compound  theory  interface energy [J/m²]
AuCu3 on CdSe(10-10)  ML-r²SCAN  0.87
ZnTe (001)/Be5Au interface  ML-r²SCAN  0.98
Si (110)/MgPd interface  ML-r²SCAN  0.53
Nb3Pt on ZnTe(001)  ML-r²SCAN  1.05